crystal & space group & theory & result \\
\hline
ScLaSbO & #129 & ML-r²SCAN & elastic constant (C33) 108 GPa \\
MgSiSn$_3$GePt$_2$ & #6 & ML-r²SCAN & width of hyperbolic range 0.000 eV \\
Zn$_5$Al$_6$Ge$_5$Sb$_4$As$_{20}$ & #111 & ML-r²SCAN & volume 24.1 Å³ per atom \\
YPtW & #129 & ML-r²SCAN & resistivity times mean free path 15.2 ×10⁻¹⁶ Ω m² \\
Ni$_3$Mg$_2$P & #166 & ML-r²SCAN & unscreened plasma energy of free electrons 4.77 eV \\
AlCo$_2$Ti$_5$ & #229 & ML-r²SCAN & reflectance (dip in reflectance) 51.8 % \\
Cr3OsO6F2 & Immm & ML-r2SCAN+rVV10 & cohesive energy 5.47 eV/atom \\
CrSi$_4$ & #164 & ML-r2SCAN+rVV10 & density 3.42 g/cm³ \\
LiLuSe$_2$O$_8$ & #36 & ML-r²SCAN & hole density of states mass 7.4 m_e \\
Zn$_4$Ag$_3$F$_{12}$ & #121 & ML-r2SCAN+rVV10 & mean interband ε2 from 800 to 2500 nm 0.3 \\
TaY$_2$La & #62 & ML-r²SCAN & cohesive energy 4.83 eV/atom \\
Rb$_2$CeB$_2$O$_6$ & #166 & ML-r2SCAN shifted to the HSE06 gap & direct absorption at 589 nm 0.0 per μm \\